crystal & space group & functional & daylight transmittance of a 10 nm film [%] \\
\hline
Ta3OB2 & P6_3/mmc & ML-r2SCAN meta-GGA & 25.1 \\